Estimates, from a fitted model

# ML-estimated atomic volume [Å³]; ML-estimated heat conductivity [W/mK]
Cs2H4Pd: 24.0 1.5
Hf2Te4Br2O11: 17.69 1.4
Mn3Tl3V4O16: 14.85 1.6
Ba2YSc3O8: 14.10 2.5
RbV3Mo2O12 (space group P63): 14.32 1.9
NaAg3P2S5: 20.9 0.51
CsCdC3Se3N3 (space group P21/c, No. 14): 24.5 1.2
Ga4Mn6Ni9: 12.71 25
Mn0.5AsPt0.5: 16.94 6.4
Rb2NaAu3Cl8: 28.1 0.58
CeCr2Ge2N: 15.33 4.3
CsH4BeNF4: 12.56 1.0
Ga2B3HO8 (space group Pnma, No. 62): 8.88 5.0
In2S9Cl6 (space group I41/a, No. 88): 26.6 1.3
Sr17Yb16Zn8Pt4O57: 13.32 2.3
Y3SiAgS7: 20.4 1.1
KY2Zr2S2O5: 17.09 3.6
IF3: 17.30 1.1
C9H4BrN3Se2: 13.81 2.7
ZrCoP6O3: 15.70 4.9
Ag10Mn2Sb4Se13: 23.6 0.27
TeW: 23.2 6.3
RbSi4H4BrN2O3: 15.61 1.9
RbAg2BO3: 16.11 1.1
AsCoMn12O14: 11.40 3.3
BaDyTeO: 26.1 4.5
Sn5Br6 (space group P63/mmc, No. 194): 32.8 0.54
BaAl4H6S7: 19.89 2.1
NaSbPb2SeS3: 25.8 0.54
BaFO5SV: 13.68 1.6
LuSbSe4 (space group P21/c, No. 14): 26.1 1.2
K3Dy2I9: 42.7 0.49